Learned estimates of DFT results for possibly hypothetical materials:

When monoclinic Rb2MgHfS4 [P2/c] is calculated with ML-r2SCAN+rVV10, the highest zone-center longitudinal optical phonon frequency is 360 1/cm.

We ran ML-r2SCAN meta-GGA on hexagonal Hf2PC [P6_3/mmc] and found that its density is 11 g/cm³.

We ran ML-r2SCAN+rVV10 on tetragonal BaSn4Bi4 [P4/mbm] and found that its reflectivity for light of wavelength 650 nm is 67 %.

We ran ML-r2SCAN shifted to the HSE06 gap on monoclinic KLi2H3Pb4O9 [C2] and found that its E_onset (direct absorption, α = 1/μm) is 3.4 eV.